| compound | functional | remark | valence band offset of the first layer with respect to the second layer [eV] |
|---|---|---|---|
| Al0.5625Ga0.4375As0.5Sb0.5/Mg0.375Cd0.625S heterostructure grown on Zn0.375Cd0.625Se(001) | ML-HSE06+SOC | this method failed a lab check | 1.87 |
| Ga0.9375In0.0625P/gallium antimonide heterostructure grown on GaSb(110) | ML-HSE06+SOC | this method failed a lab check | -0.52 |
| In0.3125Ga0.6875As0.375Sb0.625/Mg0.6875Cd0.3125S heterostructure grown on In0.375Ga0.625As(110) | ML-HSE06+SOC | this method failed a lab check | 2.54 |
| In0.3125Al0.3125Ga0.375N/Ga0.5Al0.5N heterostructure grown on AlN(0001) | ML-HSE06+SOC | this method failed a lab check | 0.63 |
| indium arsenide/Ga0.8125In0.1875Sb heterostructure grown on Al0.5Ga0.5Sb(001) | ML-HSE06+SOC | this method failed a lab check | -0.59 |
| In0.5Al0.0625Ga0.4375As/InP on InP(110) | ML-HSE06+SOC | this method failed a lab check | 0.42 |
| In0.875Al0.125As/In0.8125Al0.1875As on InP(001) | ML-HSE06+SOC | this method failed a lab check | 0.05 |
| In0.125Ga0.875P/ZnS0.125Se0.5Te0.375 on GaAs(110) | ML-HSE06+SOC | this method failed a lab check | -0.01 |
| In0.5625Ga0.4375As/AlAs0.5Sb0.5 on InP(110) | ML-HSE06+SOC | this method failed a lab check | 0.05 |
| Al0.625In0.375As/In0.75Al0.25As0.3125P0.6875 heterostructure grown on InP(001) | ML-HSE06+SOC | this method failed a lab check | 0.11 |
| Hg0.5Mg0.5S0.5625Se0.4375/In0.375Al0.3125Ga0.3125As on InP(110) | ML-HSE06+SOC | this method failed a lab check | -1.01 |
| In0.125Al0.5Ga0.375N/gallium nitride heterostructure grown on Al0.6875Ga0.3125N(0001) | ML-HSE06+SOC | this method failed a lab check | -0.19 |
| In0.75Ga0.25As0.8125Sb0.1875/Ga0.5625In0.4375As heterostructure grown on In0.25Al0.75Sb(001) | ML-HSE06+SOC | this method failed a lab check | -0.02 |
| GaAs0.375Sb0.625/In0.625Ga0.375As0.4375Sb0.5625 on AlAs0.55Sb0.45(001) | ML-HSE06+SOC | this method failed a lab check | -0.16 |
| Ga0.125In0.875As/aluminum arsenide heterostructure grown on InAs(001) | ML-HSE06+SOC | this method failed a lab check | 0.22 |
| Al0.0625Ga0.9375As0.0625Sb0.9375/In0.5Al0.5As0.5625Sb0.4375 on InP(001) | ML-HSE06+SOC | this method failed a lab check | 0.52 |
| magnesium sulfide/GaSb0.3125P0.6875 heterostructure grown on GaAs(001) | ML-HSE06+SOC | this method failed a lab check | -2.48 |
| GaP/In0.75Al0.25As0.8125P0.1875 on Al0.5Ga0.5P(001) | ML-HSE06+SOC | this method failed a lab check | -0.69 |
| Ga0.0625In0.9375As/InP0.5625As0.4375 heterostructure grown on Zn0.625Cd0.375Se(001) | ML-HSE06+SOC | this method failed a lab check | 0.30 |
| In0.125Ga0.875As0.875P0.125/ZnSe0.9375S0.0625 heterostructure grown on GaAs(001) | ML-HSE06+SOC | this method failed a lab check | 0.90 |
| Ge0.96875Si0.03125/Ga0.875Al0.125P heterostructure grown on Si0.4375Ge0.5625(001) | ML-HSE06+SOC | this method failed a lab check | 1.03 |
| cadmium telluride/Hg0.25Zn0.25Cd0.5Te heterostructure grown on CdS0.1875Te0.8125(110) | ML-HSE06+SOC | this method failed a lab check | -0.08 |
| Al0.5625Ga0.4375P/In0.0625Al0.4375Ga0.5As on Ge(110) | ML-HSE06+SOC | this method failed a lab check | -0.46 |
| AlP0.125As0.875/MgSe0.1875S0.8125 heterostructure grown on Ge(110) | ML-HSE06+SOC | this method failed a lab check | 2.04 |
| Al0.25Ga0.75As0.375P0.625/Al0.9375Ga0.0625P on GaAs(110) | ML-HSE06+SOC | this method failed a lab check | 0.55 |
| Ge0.375Si0.625/Ge0.5Si0.5 heterostructure grown on Si0.75Ge0.25(001) | ML-HSE06+SOC | this method failed a lab check | -0.13 |
| Ge0.375Si0.625/Ge0.4375Si0.5625 heterostructure grown on Ge(110) | ML-HSE06+SOC | this method failed a lab check | -0.03 |
| AlAs0.4375Sb0.5625/Al0.125Ga0.875As0.25Sb0.75 on GaSb(001) | ML-HSE06+SOC | this method failed a lab check | -0.48 |
| GaAs0.625P0.375/Al0.8125Ga0.1875As on GaAs(001) | ML-HSE06+SOC | this method failed a lab check | 0.37 |
| In0.25Al0.3125Ga0.4375N/Al0.5625Ga0.4375N on AlN(0001) | ML-HSE06+SOC | this method failed a lab check | 0.60 |
| Al0.5625In0.4375N/In0.1875Ga0.8125As0.3125P0.6875 heterostructure grown on GaAs(001) | ML-HSE06+SOC | this method failed a lab check | -0.56 |
| InAs/Zn0.625Cd0.375S on In0.25Al0.75As(001) | ML-HSE06+SOC | this method failed a lab check | 1.49 |